Task: estimate the ML-DFT-HSE06 result for monoclinic ULa2Rb2S6 (No. 12).
Answer: electronic part of the relative permittivity (ε_el) 4.1